About these data: all values are estimated by a machine-learned model of the named method and are neither calculated nor measured. Some random noise has been added.

Here the separation energy per unit area (after relaxation, impurity kept on the side that minimizes the energy) for TaN (10$\bar{1}$0) (tungsten carbide type) covered first with C at a coverage of 0.64 ML and then with CoAl (110) (remark: not checked against measurements) is given by ML-estimated r2SCAN as 0.5 J/m².
Our ML-estimated r2SCAN estimate of the film-substrate work of separation (including relaxation, with the impurity remaining on the surface where it is more stable) for the interface between Ir (111) and ZrO$_{2}$ (101) (tetragonal zirconia type) containing O at a dose of 6.6e14 cm^-2 (remark: not checked against measurements) is 0.7 J/m².
Result for the Ir (111)/rhombohedral MoB2-structured MoB$_{2}$ (10$\bar{1}$4) junction incorporating 0.42 ML of H (remark: not checked against measurements), ML-estimated r2SCAN level, separation energy per unit area (after relaxation, impurity kept on the side that minimizes the energy): 2.1 J/m².
If ML-estimated HSE06 is used for the Nb_Ge–W_i complex in zinc-blende SiGe (an ordered alloy), the resulting binding energy (positive if they attract) (between neutral defects) is about 1.24 eV.
Using ML-estimated HSE06, we find that the total binding energy (neutral cluster relative to all its separate neutral parts, positive if bound) for the Se2AsV complex in Si is 7.1 eV.
[ML-estimated HSE06] The binding energy (positive if they attract) (between neutral defects) for the Ni-Au pair (Ni_{Si}–Au_{Si}) in zinc-blende Si0.5Ge0.5 (#216, alloy with ordered site occupancy) is -0.2 eV.
Entry for a layer of Cu (111) on a substrate of molybdenum disilicide-structured WSi$_{2}$ (001) with a sheet density of 9.7e14 O atoms per cm² sandwiched between them (remark: not checked against measurements): ML-estimated r2SCAN relaxed separation work = about 0.74 J/m².
Within ML-estimated r2SCAN, the solute segregation energy (energy with the dopant at its preferred interface site less that with it in the semiconductor) for interstitial Zr located at the Si (111)/W$_{5}$Si$_{3}$ (W5Si3 type) boundary (remark: an idealized interface) comes to about -2.9 eV.
The ML-estimated r2SCAN prediction for the minimum segregation energy (interface minus semiconductor interior, at the most favourable site) of K (bcc) on Si (111) with one Cl atom in an interstitial position at the interface (remark: an idealized interface) is -7.3 eV.
System: Ge on Ga's site next to vanadium on Ga's site in zinc-blende GaAs (F-43m); functional: ML-estimated HSE06; binding energy (positive if they attract) (between neutral defects): 0.69 eV.
Evaluating the neutral-pair binding energy for Bi on the Se sublattice adjacent to O on the Se sublattice in WSe$_{2}$ monolayer with ML-estimated HSE06 gives 0.15 eV.
[ML-estimated r2SCAN] The interfacial segregation energy for interstitial Zn located at the Si (001)/NbS boundary (remark: an idealized interface) is -2.1 eV.
Our ML-estimated HSE06 estimate of the association energy (positive if bound) for neutral defects for the Li-B pair (Liᵢ–Bᵢ) in m-HfO₂ is about 0.4 eV.
According to ML-estimated HSE06, the total association energy (energy released when the vacancy and all dopants come together, all species neutral) for a dopant-vacancy complex of composition Zn2Be2V in diamond cubic Si (Fd-3m) equals 6.60 eV.
Property: pairing energy (neutral pair from neutral constituents, > 0 is attractive); system: a defect pair of nickel replacing boron and the cobalt interstitial in hexagonal BN; ML-estimated HSE06 value: 2.5 eV.
In the ML-estimated r2SCAN description of Al at an interstitial site at the interface between Ni$_{2}$B (relaxed from COD 1511265) and Si (001) (remark: an idealized interface), the segregation energy (minimum dopant energy over interface sites minus its energy within the semiconductor) is -2.3 eV.
